Neural-network predictions for materials that may not exist (not calculations)

We ran ML-r²SCAN on 4H-SiC(0001̄) covered by Hf₃Rh₅ and found that its specific interfacial energy is 1.53 J m-2.
We ran ML-r²SCAN on ZnO(101̄0) covered by RhSn and found that its specific interfacial energy is 1.25 J m-2.
When diamond(100) covered by Ti₂N is calculated with ML-r²SCAN, the specific interfacial energy is 3.63 J m-2.
We ran ML-r²SCAN on β-Ga₂O₃(2̄01) covered by La₂Ni₃ and found that its specific interfacial energy is -4.05 J m-2.
When GaN(101̄0) covered by MoNi₃ is calculated with ML-r²SCAN, the specific interfacial energy is 2.01 J m-2.
We ran ML-r²SCAN on AlGaAs₂(110) covered by IrSi and found that its specific interfacial energy is 1.29 J m-2.
When c-BN(110) covered by NbC is calculated with ML-r²SCAN, the specific interfacial energy is 3.54 J m-2.
When TaNi2Ga on InAs(001) is calculated with ML-r²SCAN, the specific interfacial energy is 0.81 J m-2.
When c-BN(110) covered by MoNi₃ is calculated with ML-r²SCAN, the specific interfacial energy is 3.96 J m-2.
We ran ML-r²SCAN on AlGaN₂(0001) covered by TiCu and found that its specific interfacial energy is -0.60 J m-2.
When H-terminated diamond(111) covered by Pb is calculated with ML-r²SCAN, the specific interfacial energy is -0.66 J m-2.
When ZnO(0001) covered by YSe is calculated with ML-r²SCAN, the specific interfacial energy is -3.12 J m-2.
When 4H-SiC(0001) covered by AuCu is calculated with ML-r²SCAN, the specific interfacial energy is 1.59 J m-2.
When AlGaN₂(0001) covered by IrGe is calculated with ML-r²SCAN, the specific interfacial energy is 1.59 J m-2.
When ZnTe(001) covered by Yb is calculated with ML-r²SCAN, the specific interfacial energy is -3.10 J m-2.
When AlAs(110) covered by RuB₂ is calculated with ML-r²SCAN, the specific interfacial energy is 1.48 J m-2.
When AlGaN₂(0001̄) covered by YZn is calculated with ML-r²SCAN, the specific interfacial energy is 0.03 J m-2.
We ran ML-r²SCAN on GaAs(110) covered by HfOs and found that its specific interfacial energy is 1.00 J m-2.
When LaSi on β-Ga2O3(001) is calculated with ML-r²SCAN, the specific interfacial energy is -3.31 J m-2.
When InGaAs₂(001) covered by Ni₃Si is calculated with ML-r²SCAN, the specific interfacial energy is 1.26 J m-2.
We ran ML-r²SCAN on NiAl on c-BN(110) and found that its specific interfacial energy is 3.83 J m-2.
We ran ML-r²SCAN on GaN(0001) covered by Zr₂Ag and found that its specific interfacial energy is -0.62 J m-2.
When InP(100) covered by Au₂Bi is calculated with ML-r²SCAN, the specific interfacial energy is 0.39 J m-2.
We ran ML-r²SCAN on AlGaN₂(101̄0) covered by Sr₅Si₃ and found that its specific interfacial energy is 0.85 J m-2.
When LaZn5 on AlSb(110) is calculated with ML-r²SCAN, the specific interfacial energy is 0.37 J m-2.
We ran ML-r²SCAN on diamond(111) covered by YIr₂ and found that its specific interfacial energy is 3.72 J m-2.
When ZnO(0001̄) covered by Yb is calculated with ML-r²SCAN, the specific interfacial energy is -7.03 J m-2.
When NiGa on BP(110) is calculated with ML-r²SCAN, the specific interfacial energy is 1.64 J m-2.
We ran ML-r²SCAN on Be on 3C-SiC(110) and found that its specific interfacial energy is 2.54 J m-2.
When ScSn2 on BP(110) is calculated with ML-r²SCAN, the specific interfacial energy is 0.97 J m-2.
When CaSn3 on AlAs(001) is calculated with ML-r²SCAN, the specific interfacial energy is 0.04 J m-2.
We ran ML-r²SCAN on La on InAlP2(110) and found that its specific interfacial energy is -3.16 J m-2.